Surrogate-model predictions

{"compound": "F-43m CdS(110)/Fm-3m ScN(100)", "method": "ML-predicted r2SCAN+rVV10", "work of separation [J/m²]": 0.55}